compound	space group	case	method	remark	result
NaCdAlTe3	#21	-	ML-r2SCANh	-	electronic permittivity 5.77
cubic TaN(100) with an orthorhombic LaGaO3(100) overlayer	-	-	ML-r2SCAN+rVV10	this method failed a lab check	work of separation 2.21 J/m²
monoclinic Ta2O5(110) with a trigonal Ti3O(10-10) overlayer	-	-	ML-r2SCAN+rVV10	this method failed a lab check	work of separation 3.02 J/m²
BaMnO2	P3121	neutral Mn vacancy, Mn-rich	ML-r2SCAN	-	formation energy 3.08 eV
melt-quenched amorphous Ta0.62Si0.25Sc0.07Al0.06Ox	-	-	ML-r2SCAN	a learned potential made the glass	predicted gap with tail states 3.77 eV
Li3PS4(310) slab	#5	-	ML-r2SCAN+rVV10	-	ionization energy 5.91 eV
CaMgCo(101) slab	#38	-	ML-r2SCAN	-	surface energy 0.77 J/m²
amorphous Ga36Ag28Y21Sn15 oxide	-	-	ML-r2SCAN with HSE06's shift	a learned potential made the glass; this method failed a lab check	predicted Tauc gap 2.81 eV
In0.75Al0.25As0.125Sb0.875/AlSb0.9375As0.0625 interface on a (001) GaSb substrate	-	-	ML-HSE06+SOC	this method failed a lab check	electron barrier from the first layer into the second 0.49 eV
Pd9Sn2Te	#123	-	ML-r2SCAN	-	plasma frequency 2.97 eV
melt-quenched amorphous Si0.57Al0.37Ti0.06Ox	-	-	an ML model of a learned potential	-	density 2.40 g/cm³
La4Y3Ni3AuSe9S2	P-1	(010) surface	ML-RPBE	-	adsorption energy of C by RPBE 3.96 eV
VCrAlC(0001) slab	#164	-	ML-r2SCAN	-	adsorption energy of O by r2SCAN -2.66 eV
melt-quenched amorphous SiBAlOx (Si:B:Al = 82:10:8)	-	-	ML-r2SCAN	a learned potential made the glass	static dielectric constant 3.88
film of Sb(0001) on Sb2O3(100)	-	-	ML-r2SCAN+rVV10 with HSE06 band edges	-	electron barrier 1.55 eV
melt-quenched amorphous Al0.49Ta0.46Si0.05Ox	-	-	ML-r2SCAN+rVV10	a learned potential made the glass	density 5.69 g/cm³